Estimates, from a fitted model

Columns: ML-estimated lattice contribution to the thermal conductivity [W/(m K)]; ML-estimated enthalpy of formation from the elements [eV/atom]
TmSiTe3 1.71, -0.8
ErCoSb2 3.37, -0.63
LaCuSb 3.25, -0.8
SrNaCrS3 2.35, -1.5
PbBi 1.94, -0.07
Eu0.8Sr0.2In2P2 2.83, -0.77
BaCe2ZnTe5 0.70, -1.6
KBeP 8.0, -0.58
RbEu2Mn5As5 2.57, -0.77
CuAs 2.44, -0.02
Eu0.85Sr0.15CuSb 1.94, -0.78
TbPSe 4.48, -1.6
I4/mmm HoO4.1Ga7.9 2.50, -1.3
N0.01O0.99 1.88, 0.13
BeSnAs2 17.1, -0.19
LuNiN 10.4, -1.2
P63mc Cs6CoTe4 0.447, -1.0
Na4CdSb2 0.81, -0.43
CrAlS3 6.0, -1.1
TiSeO 3.83, -2.2
PrCd2Sb2 1.83, -0.57
BaNiSn 1.69, -0.50
F-43m EuCoGa 3.91, -0.40
SrBe2Sb2 7.3, -0.46